{"compound": "LaIn0.75Ga0.25O3–Sr0.5Ba0.5TiO3 heterointerface, strained to LaGa0.25In0.75O3 (001)", "method": "an ML model of a dielectric-dependent hybrid+SOC", "remark": "this method failed a lab check", "electron barrier from the first layer into the second [eV]": -1.53}
{"compound": "BaTi0.5Sn0.5O3–lanthanum scandate heterointerface, strained to PbSn0.5Ti0.5O3 (001)", "method": "an ML model of a dielectric-dependent hybrid+SOC", "remark": "this method failed a lab check", "electron barrier from the first layer into the second [eV]": 1.48}
{"compound": "LaSc0.25Ga0.75O3–lead titanate heterointerface, strained to NdGaO3 (001)", "method": "an ML model of a dielectric-dependent hybrid+SOC", "remark": "this method failed a lab check", "electron barrier from the first layer into the second [eV]": -2.93}
{"compound": "YInO3/BaSn0.5Ti0.5O3 on BaZr0.75Sn0.25O3(001)", "method": "an ML model of a dielectric-dependent hybrid+SOC", "remark": "this method failed a lab check", "electron barrier from the first layer into the second [eV]": -0.16}
{"compound": "lead metastannate–Pb0.5Sr0.5SnO3 heterointerface, strained to SrTiO3 (001)", "method": "an ML model of a dielectric-dependent hybrid+SOC", "remark": "this method failed a lab check", "electron barrier from the first layer into the second [eV]": 0.23}
{"compound": "β-Al0.75In0.5Ga0.75O3–β-Al0.25In0.5Ga1.25O3 heterointerface, strained to β-In0.25Ga1.75O3 (010)", "method": "an ML model of a dielectric-dependent hybrid+SOC", "remark": "this method failed a lab check", "electron barrier from the first layer into the second [eV]": -0.26}
{"compound": "β-Ga1.75Al0.25O3–β-In2O3 heterointerface, strained to β-Al0.5In0.25Ga1.25O3 (−201)", "method": "an ML model of a dielectric-dependent hybrid+SOC", "remark": "this method failed a lab check", "electron barrier from the first layer into the second [eV]": -1.06}
{"compound": "Pb0.5Ca0.5SnO3–KSb0.5Ta0.5O3 heterointerface, strained to Ba0.5Pb0.5TiO3 (001)", "method": "an ML model of a dielectric-dependent hybrid+SOC", "remark": "this method failed a lab check", "electron barrier from the first layer into the second [eV]": 0.56}